{"formula": "tetragonal Ce2PtIn8", "sg": "P4/mmm, no. 123", "xc": "ML-DFT-r2SCAN", "interband contribution to ε_2 at 1.5 eV": 32.2}
{"formula": "monoclinic YAl3Te6", "sg": "P21/m, no. 11", "xc": "ML-DFT-r2SCAN", "r2SCAN gap without SOC [eV]": 0.52}
{"formula": "Sc2RhNb5", "sg": "Pbam", "xc": "ML-DFT-r2SCAN", "interband contribution to ε_2 at 3 eV": 16.5}
{"formula": "Er2CF2", "sg": "R-3m", "case": "at 300 K", "xc": "ML-r2SCAN+rVV10", "median free path ℓ of the phonons that carry heat [nm]": 30.1}
{"formula": "amorphous Ge16As10Se74", "xc": "ML-r2SCAN+rVV10", "remark": "a learned potential made the glass", "mean coordination number (MCN)": 2.4}
{"formula": "Fd-3m ZnGa2O4(110) on Fm-3m CaO(100)", "xc": "ML-r2SCAN+rVV10 with HSE06 band edges", "conduction band offset of ZnGa2O4 with respect to CaO [eV]": -2.38}
{"formula": "triclinic Na2LuYSi2S8", "sg": "P1, no. 1", "xc": "ML-DFT-r2SCAN", "atomisation energy per atom [eV atom⁻¹]": 4.64}
{"formula": "CaTi24Zn3Ni6Sn6", "sg": "I4/m", "xc": "ML-DFT-r2SCAN", "spectral reflectance R(λ) at 650 nm [%]": 54.2}
{"formula": "tetragonal GaScN2", "sg": "I-42d, no. 122", "xc": "ML-HSE06+D3", "net magnetic moment μ [μB/atom]": 0.000}
{"formula": "orthorhombic Zr2Sc3Zn", "sg": "Fmmm, no. 69", "xc": "ML-DFT-r2SCAN", "small-sphere absorption in water over the 700–1350 nm range [μm²/μm³]": 4.97}
{"formula": "tetragonal LaRhInGa2", "sg": "I-4m2, no. 119", "xc": "ML-DFT-r2SCAN", "imaginary part of the dielectric function at 633 nm": 16.5}
{"formula": "rhombohedral copper tantalum nitride", "sg": "R-3m, no. 166", "xc": "ML-DFT-HSE06", "refractive index (RI)": 3.29}
{"formula": "monoclinic tellurium disulfide", "sg": "C2, no. 5", "xc": "ML-r2SCAN+rVV10 and r2SCAN", "thin-film piezo coefficient e31f (max.) [C/m2]": 1.05}
{"formula": "orthorhombic Si3B8CO20 (110)", "sg": "Pnnm, no. 58", "xc": "ML-DFT-r2SCAN", "filled surface-state level above E_v [eV]": 1.53}
{"formula": "orthorhombic Pr(SeO3)F", "sg": "Pnma, no. 62", "xc": "ML-r2SCAN shifted to the HSE06 gap", "n(589 nm)": 1.78}
{"formula": "monoclinic Cd3Te2Se", "sg": "Cc, no. 9", "case": "point defect Ga_{Cd}, in the growth that favours it most", "xc": "ML-r2SCAN+rVV10 with HSE06 band edges", "remark": "further charges may be stable", "defect formation energy at the valence band maximum (q = 0) [eV]": 0.73}
{"formula": "P26H20N2", "sg": "C2", "xc": "ML-r2SCAN+rVV10", "energy of the next conduction band above the lowest one [eV]": 0.09}
{"formula": "glassy 72.6HfO2·20.4Nb2O5·7Ta2O5", "xc": "ML-r2SCAN+rVV10", "remark": "a learned potential made the glass", "average bond length d_avg [Å]": 2.054}
{"formula": "tetragonal Sc2In5NiPt5", "sg": "P4/mmm, no. 123", "xc": "ML-DFT-r2SCAN", "spin polarisation of the current [%]": 7}
{"formula": "FrGeCl3", "sg": "R3m", "xc": "ML-r2SCAN+rVV10", "estimated direct gap E_g^dir [eV]": 1.96}
{"formula": "rhombohedral ScRh2Si", "sg": "R-3m, no. 166", "xc": "ML-DFT-r2SCAN", "CIE 1976 lightness": 76.8}
{"formula": "Ba4CF12", "sg": "I23", "xc": "ML-rev-vdW-DF2", "mean atomic volume [A^3/atom]": 16.4}
{"formula": "tetragonal PtN9Au2", "sg": "P4/mmm, no. 123", "xc": "ML-DFT-r2SCAN", "estimated E_g (with SOC) [eV]": 0.08}
{"formula": "monoclinic Sr2Ca4Zn3W3O18", "sg": "P21/c, no. 14", "xc": "ML-DFT-r2SCAN", "linear birefringence": 0.022}
{"formula": "hexagonal CaGe6Ga4", "sg": "P-6m2, no. 187", "xc": "ML-DFT-r2SCAN", "interband contribution to ε_2 at 1.25 eV": 25.2}
{"formula": "tetragonal Y6Fe2Co2Cu3Ni6", "sg": "P4mm, no. 99", "xc": "ML-DFT-r2SCAN", "energy width ΔE of the hyperbolic window [eV]": 0.000}
{"formula": "monoclinic MgScTaO5", "sg": "P21/c, no. 14", "xc": "ML-r2SCAN+U", "SOC-corrected formation energy [eV atom⁻¹]": -3.35}
{"formula": "Au3PdRh2", "sg": "Cmmm", "xc": "ML-DFT-r2SCAN", "Fermi-level density of states g(E_F) in the presence of SOC [per eV per atom]": 0.94}
{"formula": "YAlH15C12N11", "sg": "P1", "xc": "ML-r2SCAN with spin–orbit coupling", "valence-band spin-splitting energy [meV]": 0.02}
{"formula": "monoclinic AlSmS3", "sg": "P21/c, no. 14", "xc": "ML-DFT-r2SCAN", "remark": "4f levels left out", "estimated V(∂E_g^dir/∂V) [eV]": 1.71}
{"formula": "monoclinic NaTl2AtCl8", "sg": "P2/m, no. 10", "xc": "ML-r2SCAN+rVV10", "valence band DOS mass [m₀]": 4.9}
{"formula": "monoclinic MnZrS3", "sg": "P21/m, no. 11", "xc": "ML-r2SCAN+rVV10", "largest local spin moment inside an integration sphere [Bohr magnetons]": 4.16}